crystal, symmetry, case, functional, remark, result
orthorhombic AgGaTeSe, "I2₁2₁2₁, No. 24", hydrogen interstitial, "an ML model of the study of a defect (r2SCAN+rVV10, against HSE06's band edges)", further charges may be stable, defect formation enthalpy at mid-gap EF under the growth conditions most favourable to the defect 1.63 eV
hexagonal silicon carbide, "P6₃mc, No. 186", tellurium substituting for silicon, "an ML model of the study of a defect (r2SCAN, against HSE06's band edges)", further charges may be stable, defect formation enthalpy at mid-gap EF under the growth conditions most favourable to the defect 5.64 eV
Ga2S3, Cc, "Cr on Ga's site, in the growth that favours it most", ML-r2SCAN with HSE06 band edges, further charges may be stable, E_form (EF at midgap) 1.40 eV
orthorhombic magnesium metagermanate, "Cmcm, No. 63", "nitrogen substituting for oxygen, in the growth that favours it most", ML-r2SCAN with HSE06 band edges, further charges may be stable, E_form (EF at midgap) 2.75 eV
monoclinic Ag₃SbSe₂S₂, "C2, No. 5", "fluorine substituting for sulfur, in the growth that favours it most", ML-r2SCAN+rVV10 with HSE06 band edges, further charges may be stable, E_form (EF at midgap) 1.00 eV
InS, Pnnm, "P on S's site, in the growth that favours it most", ML-r2SCAN with HSE06 band edges, further charges may be stable, E_form (EF at midgap) 1.10 eV
orthorhombic Rb₂CuAg₃P₂Se₈, "Fmm2, No. 42", "strontium substituting for rubidium, in the growth that favours it most", ML-r2SCAN+rVV10 with HSE06 band edges, further charges may be stable, E_form (EF at midgap) 1.13 eV
monoclinic HgCd₂Te₃, "Cc, No. 9", "tellurium antisite on the cadmium site, in the growth that favours it most", ML-r2SCAN+rVV10 with HSE06 band edges, further charges may be stable, E_form (EF at midgap) 1.47 eV
cubic PdSi₆₄, "P-43m, No. 215", hydrogen interstitial, "an ML model of the study of a defect (r2SCAN, against HSE06's band edges)", further charges may be stable, defect formation enthalpy at mid-gap EF under the growth conditions most favourable to the defect 1.47 eV
BaGeTeO6, P312, "Mn on Ge's site, in the growth that favours it most", ML-r2SCAN with HSE06 band edges, further charges may be stable, E_form (EF at midgap) 0.07 eV
tetragonal Ag₂BeSnSe₄, "I-4, No. 82", "bismuth substituting for beryllium, in the growth that favours it most", ML-r2SCAN with HSE06 band edges, further charges may be stable, E_form (EF at midgap) 0.99 eV
cubic zinc selenide, "F-43m, No. 216", magnesium interstitial, "an ML model of the study of a defect (r2SCAN, against HSE06's band edges)", further charges may be stable, defect formation enthalpy at mid-gap EF under the growth conditions most favourable to the defect 1.55 eV
orthorhombic Cu₂MgSiS₄, "Pmn2₁, No. 31", nitrogen interstitial, "an ML model of the study of a defect (r2SCAN, against HSE06's band edges)", further charges may be stable, defect formation enthalpy at mid-gap EF under the growth conditions most favourable to the defect 3.36 eV
rhombohedral Li₄Zn₃S₅, "R3m, No. 160", chlorine substituting for sulfur, "an ML model of the study of a defect (r2SCAN, against HSE06's band edges)", further charges may be stable, defect formation enthalpy at mid-gap EF under the growth conditions most favourable to the defect 0.28 eV
orthorhombic AlHgSbPb₃S₄, "Pmma, No. 51", "antimony-site vacancy, in the growth that favours it most", ML-r2SCAN+rVV10 with HSE06 band edges, further charges may be stable, E_form (EF at midgap) 1.13 eV
triclinic PdZr₃O₈, "P-1, No. 2", "zirconium self-interstitial, in the growth that favours it most", ML-r2SCAN with HSE06 band edges, further charges may be stable, E_form (EF at midgap) 3.98 eV
rhombohedral Ca₃In(BO₃)₃, "R-3, No. 148", "boron-site vacancy, in the growth that favours it most", ML-r2SCAN with HSE06 band edges, further charges may be stable, E_form (EF at midgap) 3.52 eV
tetragonal Ga₄GeSb₂Te, "I-42m, No. 121", "silicon substituting for gallium, in the growth that favours it most", ML-r2SCAN+rVV10 with HSE06 band edges, further charges may be stable, E_form (EF at midgap) 1.01 eV
orthorhombic lead bismuth niobate, -, "lead antisite on the bismuth site, in the growth that favours it most", ML-r2SCAN with HSE06 band edges, further charges may be stable, E_form (EF at midgap) 0.17 eV
orthorhombic KMoSbO₆, "Ima2, No. 46", "potassium-site vacancy, in the growth that favours it most", ML-r2SCAN with HSE06 band edges, further charges may be stable, E_form (EF at midgap) 1.34 eV
monoclinic zinc azide, "C2, No. 5", hydrogen interstitial, "an ML model of the study of a defect (r2SCAN, against HSE06's band edges)", further charges may be stable, defect formation enthalpy at mid-gap EF under the growth conditions most favourable to the defect 1.49 eV
tetragonal Sn₂InAlTe₄, "I-4, No. 82", "aluminum-site vacancy, in the growth that favours it most", ML-r2SCAN+rVV10 with HSE06 band edges, further charges may be stable, E_form (EF at midgap) 0.26 eV
defect spinel Zn₂Ti₃O₈, -, lithium substituting for zinc, "an ML model of the study of a defect (r2SCAN, against HSE06's band edges, with one trapped carrier's self-interaction removed)", further charges may be stable, defect formation enthalpy at mid-gap EF under the growth conditions most favourable to the defect 0.65 eV
trigonal CsRhTeO₆, "P312, No. 149", bromine substituting for tellurium, "an ML model of the study of a defect (r2SCAN, against HSE06's band edges)", further charges may be stable, defect formation enthalpy at mid-gap EF under the growth conditions most favourable to the defect 1.84 eV
barytocalcite barium calcium carbonate, -, "hafnium substituting for calcium, in the growth that favours it most", ML-r2SCAN with HSE06 band edges, further charges may be stable, E_form (EF at midgap) 2.06 eV
MgB2C2, Cmce, "interstitial Mg, in the growth that favours it most", ML-r2SCAN with HSE06 band edges, further charges may be stable, E_form (EF at midgap) 1.30 eV
Ca2ScSbO6, P21/c, "Zr on Sc's site, in the growth that favours it most", ML-r2SCAN with HSE06 band edges, further charges may be stable, E_form (EF at midgap) -0.35 eV
monoclinic tungsten trioxide, "P2₁/c, No. 14", "rhenium substituting for tungsten, in the growth that favours it most", ML-r2SCAN with HSE06 band edges, further charges may be stable, E_form (EF at midgap) -0.45 eV
triclinic BaSi₇P₁₀, "P1, No. 1", "sodium substituting for barium, in the growth that favours it most", ML-r2SCAN with HSE06 band edges, further charges may be stable, E_form (EF at midgap) 0.77 eV
SnSe2, P-3m1, "interstitial Si, in the growth that favours it most", ML-r2SCAN+rVV10 with HSE06 band edges, further charges may be stable, E_form (EF at midgap) 0.40 eV
cubic LiSr₂BrO₆, "Fm-3m, No. 225", "oxygen antisite on the strontium site, in the growth that favours it most", ML-r2SCAN with HSE06 band edges, further charges may be stable, E_form (EF at midgap) 4.12 eV
tetragonal ordered BeTe₀.₇₅Se₀.₂₅, "P-4m2, No. 115", bromine substituting for selenium, "an ML model of the study of a defect (r2SCAN, against HSE06's band edges)", further charges may be stable, defect formation enthalpy at mid-gap EF under the growth conditions most favourable to the defect 1.01 eV